Task: estimate the ML-r2SCAN with HSE06 band edges result for Fe on Bi's site in Ca2BiTaO6 (I4/m) (remark: further charges may be stable).
Answer: transition level above valence band (+1/0) 0.7 eV